crystal; symmetry; method; magnetic moment [μ_B/atom]
Sc6SbP2Se3; C2/m; ML-DFT (r2SCAN); 0.000